Neural-network predictions for possibly hypothetical materials:

ML-r2SCAN+rVV10 with HSE06 band edges predicts that a Mo(111) contact to GeWO$_4$(010) [Pnna] (remark: this method failed a lab check) has an electron barrier height of 0.09 eV.

ML-r2SCAN+rVV10 with HSE06 band edges predicts that Pm-3m Ni3Si(100) on I4/mmm Rb2CaH4(001) (remark: this method failed a lab check) has an electron barrier height of 0.71 eV.

ML-r2SCAN+rVV10 with HSE06 band edges gives I41/amd Mo2N(001) on Pmn21 Cu2CdSiS4(110) (remark: this method failed a lab check) an electron barrier height of 0.88 eV.

ML-r2SCAN+rVV10 with HSE06 band edges gives a PdSb$_2$(100) contact to AuBr(001) (remark: this method failed a lab check) an electron barrier height of 1.34 eV.

ML-r2SCAN+rVV10 with HSE06 band edges predicts that R-3m PtCoO2(0001) on Pnma MoO3(100) (remark: this method failed a lab check) has an electron barrier height of 0.29 eV.

ML-r2SCAN+rVV10 with HSE06 band edges gives I4/mcm Ta2Ni(101) on Fm-3m CaO(100), fit 2 (remark: this method failed a lab check) an electron barrier height of 1.09 eV.

ML-r2SCAN+rVV10 with HSE06 band edges gives an Au(111) contact to NaO(10$\bar{1}$0) (remark: this method failed a lab check) an electron barrier height of 2.32 eV.

ML-r2SCAN+rVV10 with HSE06 band edges predicts that P21/c Co2Al9(101) on Pm-3m UO3(100) (remark: this method failed a lab check) has an electron barrier height of 0.36 eV.

ML-r2SCAN+rVV10 with HSE06 band edges gives a TaO$_2$(110) contact to LiH(100), lattice match 2 (remark: this method failed a lab check) an electron barrier height of 1.64 eV.

ML-r2SCAN+rVV10 with HSE06 band edges predicts that Pmmn Ag3Sn(100) on I4/mmm Ba2PbO4(112) (remark: this method failed a lab check) has an electron barrier height of 0.02 eV.

ML-r2SCAN+rVV10 with HSE06 band edges gives P21/c MoO2(010) on R-3c GaF3(0001) (remark: this method failed a lab check) an electron barrier height of 1.96 eV.

ML-r2SCAN+rVV10 with HSE06 band edges gives a PdCu$_3$(100) contact to cubic ZnS(100), lattice match 2 (remark: this method failed a lab check) an electron barrier height of 1.81 eV.

ML-r2SCAN+rVV10 with HSE06 band edges predicts that a tetragonal YSi$_2$(001) contact to BP(100) (remark: this method failed a lab check) has an electron barrier height of 1.10 eV.

ML-r2SCAN+rVV10 with HSE06 band edges gives a Mg(0001) contact to Sr$_3$SiO(010) (remark: this method failed a lab check) an electron barrier height of 0.67 eV.

ML-r2SCAN+rVV10 with HSE06 band edges predicts that a TaB$_2$(10$\bar{1}$2) contact to MgF$_2$(100) (remark: this method failed a lab check) has an electron barrier height of 2.28 eV.

ML-r2SCAN+rVV10 with HSE06 band edges gives a Ni$_3$B(001) contact to TiCoSb(110) (remark: this method failed a lab check) an electron barrier height of 0.62 eV.

ML-r2SCAN+rVV10 with HSE06 band edges predicts that a Ca(110) contact to tetragonal PbTiO$_3$(100) (remark: this method failed a lab check) has an electron barrier height of 0.10 eV.

ML-r2SCAN+rVV10 with HSE06 band edges gives R-3m Sb(0001) on P-3m1 CdI2(0001) (remark: this method failed a lab check) an electron barrier height of 0.46 eV.

ML-r2SCAN+rVV10 with HSE06 band edges predicts that a NiTe$_2$(0001) contact to CdSnP$_2$(101) (remark: this method failed a lab check) has an electron barrier height of 0.57 eV.

ML-r2SCAN+rVV10 with HSE06 band edges predicts that a Co$_2$MnSi(111) contact to Al$_4$C$_3$(0001) (remark: this method failed a lab check) has an electron barrier height of 0.60 eV.

ML-r2SCAN+rVV10 with HSE06 band edges predicts that a Fe$_3$Si(111) contact to AlF$_3$(01$\bar{1}$2) (remark: this method failed a lab check) has an electron barrier height of 2.29 eV.

ML-r2SCAN+rVV10 with HSE06 band edges predicts that a SmRh(110) contact to CaMg$_2$As$_2$(0001), lattice match 3 (remark: this method failed a lab check; 4f levels left out) has an electron barrier height of 0.65 eV.

ML-r2SCAN+rVV10 with HSE06 band edges predicts that a Nb$_3$Sn(100) contact to MgSe$_2$(100) (remark: this method failed a lab check) has an electron barrier height of 1.46 eV.

ML-r2SCAN+rVV10 with HSE06 band edges predicts that a Ni(111) contact to BaS(100) (remark: this method failed a lab check) has an electron barrier height of 0.47 eV.

ML-r2SCAN+rVV10 with HSE06 band edges predicts that an YNi$_2$(110) contact to perovskite CaSnO$_3$(001) (remark: this method failed a lab check) has an electron barrier height of 0.19 eV.

ML-r2SCAN+rVV10 with HSE06 band edges gives an Ag(100) contact to MgPdF$_6$(0001) (remark: this method failed a lab check) an electron barrier height of 0.83 eV.

ML-r2SCAN+rVV10 with HSE06 band edges gives an Ag(111) contact to Ca$_2$Sn(100) (remark: this method failed a lab check) an electron barrier height of 0.31 eV.

ML-r2SCAN+rVV10 with HSE06 band edges predicts that I4/mmm Mn2Au(001) on Fd-3m ZnGa2O4(110) (remark: this method failed a lab check) has an electron barrier height of 0.72 eV.

ML-r2SCAN+rVV10 with HSE06 band edges gives a Ta(110) contact to MgTe(11$\bar{2}$0) (remark: this method failed a lab check) an electron barrier height of 0.86 eV.

ML-r2SCAN+rVV10 with HSE06 band edges gives a Ti$_2$AlC(0001) contact to TeO$_3$(0001) (remark: this method failed a lab check) an electron barrier height of -0.07 eV.

ML-r2SCAN+rVV10 with HSE06 band edges gives Pm-3m HoMg(100) on P-3m1 ZrSe2(0001) (remark: this method failed a lab check; 4f levels left out) an electron barrier height of 0.13 eV.

ML-r2SCAN+rVV10 with HSE06 band edges gives a MoN(10$\bar{1}$0) contact to MgCl$_2$(0001) (remark: this method failed a lab check) an electron barrier height of 1.81 eV.